Within ML-HSE, MnScUO₆ (P3̄1c, No. 163) is found to have an estimated band gap Eg of 2.30 eV.
ErInO₃ (R3̄, No. 148) was studied in ML-DD-RSH-CAM with spin-orbit coupling (remark: 4f levels left out), where its estimated band gap Eg equals 5.71 eV.